Predictions of a model fitted to DFT for real and hypothetical materials (not first-principles results):

triclinic Ga₂MnTeS₃ [P1, No. 1], 300 K / ML-r2SCAN meta-GGA / lattice thermal conductivity 6.9 W/(m K)